Crystal & Space group & Method & Spacing between the uppermost valence band and the next one of like spin [eV] \\
\hline
Ca$_2$CuSrF$_8$ & P-1 & ML-r²SCAN & 0.39 \\
AlVSiBO6 & P65 & ML-r2SCAN+U & 0.00 \\
Mn$_2$Lu$_3$VP$_6$O$_{24}$ & P1 & ML-r2SCAN+U & 0.17 \\
Rb$_2$LiMnC$_6$N$_6$ & P2$_1$/c & ML-r²SCAN & 0.00 \\